In place of calculations or measurements, all entries below give a machine-learned model's estimate of what the named method would yield. Some random noise has been added.

For reference, the ML-estimated hybrid DFT (HSE06) E$_{b}$ for neutral defects (energy released on pairing) for the Si$_{Se}$–Si$_{W}$ complex in 2H-tungsten diselenide is 1.45 eV.
Method: ML-estimated hybrid DFT (HSE06); property: total binding energy; structure: a cluster of three Ga and one B substituted next to a vacancy in diamond-cubic Ge (Fd3̄m) (remark: all defects neutral); value: 1.5 eV.
At the ML-estimated hybrid DFT (HSE06) level, the full dissociation energy (cost of separating the cluster into a vacancy and individual dopants, all neutral) for the Te2AlV cluster in diamond-cubic Ge (Fd-3m) is about 5.3 eV.
What does ML-estimated DFT (r2SCAN) give for the solute segregation energy (energy with the dopant at its preferred interface site less that with it in the semiconductor) of interstitial Sc at the interface that SiGe (110) forms with V (bcc) (remark: an idealized interface)? about -3.3 eV.
Based on ML-estimated hybrid DFT (HSE06), the E_bind for neutral defects (energy cost of separating the pair) for the Ta_Si–Pt_Si complex in zinc-blende SiGe (an ordered alloy) is estimated at 1.63 eV.
ML-estimated hybrid DFT (HSE06) puts the binding energy (neutral pair from neutral constituents, isolated defects minus complex) for the complex formed by O incorporated on the P sublattice and a C interstitial defect in zinc-blende indium(III) phosphide (F-43m) at 2.5 eV.
For one H atom in an interstitial position held at the Sb2V complex in diamond-cubic Ge, the attachment energy (one extra neutral interstitial joining a neutral cluster, positive if bound) at the ML-estimated hybrid DFT (HSE06) level of theory is about 2.40 eV.
Property: work of adhesion (energy per area to part the interface into relaxed surfaces, leaving the impurity where the energy is lower); system: Al (111) in contact with MoSi2 (101) across an interface containing 3.7e14 atoms/cm² of Si (remark: not checked against measurements); ML-estimated DFT (r2SCAN) value: 1.71 J/m2.
ML-estimated hybrid DFT (HSE06) binding energy of the complex for neutral defects (positive = bound) for Pt on Ge's site next to Zr on Ge's site in diamond-cubic Ge (Fd-3m): 1.6 eV.
